Surrogate-model predictions for real and hypothetical materials (not calculations):

Calculations on CaCr3O(AsO4)3 (P21/m, #11) with ML-r2SCAN+U yield a VB1–VB2 splitting in the spin channel of the VBM of 0.024 eV.